props['MoCrVSe7']['ML-estimated static dielectric constant'] = '10.8'

Working with CdS0.92O0.08 (space group P63mc)? Remember its ML-estimated static dielectric constant is 8.8.

In what follows, the ML-estimated static dielectric constant of NaRh(SeO4)2 is taken as 7.3.

fwiw the ML-estimated static dielectric constant of Ge2N3 is 17